Estimated by a model fitted to DFT

[surrogate r2SCAN] SiC [F-43m], Ba substituting C and migrating via a C vacancy with charge -2, 3C: migration barrier = 4.91 eV